AlIn2Ga3S9 (C2/m)
functional: ML-r2SCAN+rVV10
remark: without LO-TO splitting
ω_max(Γ): 447 cm-1

ZrTa2C (#129)
functional: ML-DFT-r2SCAN
remark: without LO-TO splitting
ω_max(Γ): 606 cm-1

SrYO3 (#158)
functional: ML-DFT-r2SCAN
remark: without LO-TO splitting
ω_max(Γ): 721 cm-1

CoHgTe2 (#122)
functional: ML-r2SCAN+rVV10
remark: without LO-TO splitting
ω_max(Γ): 194 cm-1

MgFeB4O8 (Cm)
functional: ML-r2SCAN+U
remark: without LO-TO splitting
ω_max(Γ): 1208 cm-1

Cu2MnSiS4 (#121)
functional: ML-DFT-r2SCAN
remark: without LO-TO splitting
ω_max(Γ): 494 cm-1

Li3Ni4SbO8 (#12)
functional: ML-r2SCAN+U
remark: without LO-TO splitting
ω_max(Γ): 624 cm-1

BiMnSe2Cl (#69)
functional: ML-DFT-r2SCAN
remark: without LO-TO splitting
ω_max(Γ): 227 cm-1

SrCeCu2O4 (#12)
functional: ML-r2SCAN+U
remark: without LO-TO splitting
ω_max(Γ): 662 cm-1

Hg2TiO4 (#62)
functional: ML-DFT-HSE06
remark: without LO-TO splitting
ω_max(Γ): 855 cm-1

TlTe2 (#166)
functional: ML-r2SCAN+rVV10
remark: without LO-TO splitting
ω_max(Γ): 145 cm-1

YScF6 (#150)
functional: ML-DFT-r2SCAN
remark: without LO-TO splitting
ω_max(Γ): 566 cm-1

FeB2O4 (#82)
functional: ML-DFT-HSE06
remark: without LO-TO splitting
ω_max(Γ): 1063 cm-1

Zr3Pd4 (#148)
functional: ML-DFT-r2SCAN
remark: without LO-TO splitting
ω_max(Γ): 198 cm-1

UMoO6 (#9)
functional: ML-r2SCAN+U
remark: without LO-TO splitting
ω_max(Γ): 998 cm-1

BaAg2GeSe2S2 (C2)
functional: ML-r2SCAN+rVV10
remark: without LO-TO splitting
ω_max(Γ): 378 cm-1

Lu2ZnO4 (#139)
functional: ML-DFT-r2SCAN
remark: without LO-TO splitting
ω_max(Γ): 643 cm-1

TaCoGe (#62)
functional: ML-DFT-r2SCAN
remark: without LO-TO splitting
ω_max(Γ): 319 cm-1

Ba4Zr3PbO12 (#8)
functional: ML-PBEsol+U
remark: without LO-TO splitting
ω_max(Γ): 751 cm-1

HfTi2Zn (#29)
functional: ML-DFT-r2SCAN
remark: without LO-TO splitting
ω_max(Γ): 259 cm-1

Ba3Cd2V4O14F2 (C2/m)
functional: ML-r2SCAN+U
remark: without LO-TO splitting
ω_max(Γ): 958 cm-1

FeC2O4 (#15)
functional: ML-r2SCAN+rVV10
remark: without LO-TO splitting
ω_max(Γ): 1691 cm-1

ZnGa2Se3S (#1)
functional: ML-DFT-r2SCAN
remark: without LO-TO splitting
ω_max(Γ): 327 cm-1

GaGeSe (#186)
functional: ML-r2SCAN+rVV10
remark: without LO-TO splitting
ω_max(Γ): 315 cm-1